Within ML-DFT-HSE06, the (001) surface of Mg4(CN2)N2 (space group Pnma) (from the bulk band edges) is found to have an ionization energy of 3.70 eV.
A (110)-oriented surface of RaSiO<sub>3</sub> (space group C2/c, no. 15) (from the bulk band edges) was studied in ML-DFT-r2SCAN, where its ionization energy equals 5.93 eV.
A (10-1)-oriented surface of TlAlAs<sub>2</sub>S<sub>5</sub> (space group P1, no. 1) (from the bulk band edges) was studied in ML-r2SCAN+rVV10, where its ionization energy equals 5.84 eV.
Within ML-DFT-r2SCAN, a (10-11)-oriented surface of PdAs<sub>2</sub>O<sub>6</sub> (space group P-31m, no. 162) (from the bulk band edges) is found to have an ionization energy of 7.75 eV.
The (010) surface of C2H5KN3O4PS (space group P-1) (from the bulk band edges) was studied in ML-DFT-HSE06, where its ionization energy equals 6.29 eV.
A (102)-oriented surface of ordered In<sub>0.5</sub>Al<sub>0.5</sub>Sb (space group I-42d, no. 122) (from the bulk band edges) was studied in ML-r2SCAN+rVV10, where its ionization energy equals 4.89 eV.
Within ML-r2SCAN+rVV10, a (10-1)-oriented surface of CaIn<sub>2</sub>As<sub>2</sub> (space group P2/m, no. 10) (from the bulk band edges) is found to have an ionization energy of 3.62 eV.
A (110)-oriented surface of Ba<sub>2</sub>V<sub>2</sub>O<sub>7</sub> (space group C2/m, no. 12) (from the bulk band edges) was studied in ML-DFT-r2SCAN, where its ionization energy equals 6.12 eV.
Within ML-DFT-HSE06, a (11-1)-oriented surface of Ba<sub>2</sub>V(BO<sub>3</sub>)<sub>2</sub> (space group C2/m, no. 12) (from the bulk band edges) is found to have an ionization energy of 3.20 eV.
The (0001) surface of AgNbSeO6 (space group P312) (from the bulk band edges) was studied in ML-DFT-HSE06, where its ionization energy equals 6.36 eV.
Within ML-DFT-HSE06, a (001)-oriented surface of PrHo<sub>3</sub>Se<sub>6</sub> (space group P2<sub>1</sub>/m, no. 11) (from the bulk band edges) (remark: 4f levels left out) is found to have an ionization energy of 5.28 eV.
Within ML-DFT-HSE06, a (101)-oriented surface of Ca<sub>2</sub>GeS<sub>4</sub> (space group Pnma, no. 62) (from the bulk band edges) is found to have an ionization energy of 6.58 eV.